Estimated by a model fitted to DFT

## 4H-SiC, one P atom in place of a host C atom in the first coordination shell of the C monovacancy
estimated HSE06 results
binding energy of the neutral pair: 1.81 eV

## c-In2O3, F_O-Mn_i pair
ML-HSE06 results
binding energy of the complex formed via F_O(+1) + Mn_i(+2) → F_O–Mn_i(+3): -0.71 eV

## silicon, nearest-neighbour pair of one Fe atom in an interstitial position and the Sn-on-Si substitution
estimated HSE06 results
binding energy for E_F pinned at the valence band's top: 0.04 eV

## quartz (SiO2) [P3221], F_O-Li_Si pair
ML-predicted HSE06 results
pair binding energy at total charge 0: 3.43 eV